ML estimates

When the (100) surface plane of tetragonal Ti<sub>4</sub>N<sub>5</sub> (No. 87) is calculated with ML-RPBE, the H adsorption energy (RPBE) is -0.58 eV. We ran an ML model of the study of adsorption in HSE06+D4 (starting from r2SCAN's structures) on the (010) surface plane of orthorhombic CoPd<sub>5</sub>Si<sub>3</sub> (No. 38) and found that its adsorption energy of chlorine from HSE06 with the D4 dispersion correction is -1.40 eV.